Estimates from a network trained on simulations for known or invented materials

ML-r2SCAN with HSE06 band edges run on Mg5TeS4 [No. 139], vacancy on the Te sublattice (V_Te) (remark: further charges may be stable) finished: ε(0/+1) − Ev = 1.6 eV
ML-HSE06 run on yttrium carbodiimide (Y2(CN2)3) [No. 167], Pt-for-Y substitution (Pt_Y) (remark: further charges may be stable) finished: ε(0/+1) − Ev = 1.3 eV